trigonal Sr₃Sn₂Ge₂B₂O₁₄ (P3m1, No. 156) | ML-HSE06 | predicted band gap 4.49 eV
trigonal Na₃Zn₂PdF₉ (P3̄m1, No. 164) | ML-r2SCAN | hole mass 2.56 m_e
Pt(001) on MoO2(100) (tugarinovite structure) | ML-r2SCAN+rVV10 (remark: this method failed a lab check) | work of separation 1.90 J/m²
amorphous Fe51B25Zr24 | ML-r2SCAN (remark: a learned potential made the glass) | density 6.91 g/cm³
Pm3̄m YZn (100) on an Im3̄m Fe (100) substrate | ML-r2SCAN+rVV10 (remark: this method failed a lab check) | work of separation 3.22 J/m²
monoclinic Cr₂ZnGeO₈ (C2/m, No. 12) | ML-HSE06 | predicted band gap 1.69 eV
ZnCdTe (Zn fraction 0.9375)/InP heterojunction on a (001) MgS₀.₃₁₂₅Te₀.₆₈₇₅ substrate | ML-HSE06 with spin–orbit coupling (remark: this method failed a lab check) | hole barrier from the first layer into the second 0.16 eV
monoclinic Sr(H₂AsO₂)₂ (C2/c, No. 15) | ML-r2SCAN+rVV10 | shear modulus 12.0 GPa